Machine-learning estimates, not calculations

Calculations on the marcasite-type NiSb2(110)/C40 TaGe2(10-11) interface with ML-r2SCAN+rVV10 yield a work of separation of 2.1 J/m^2.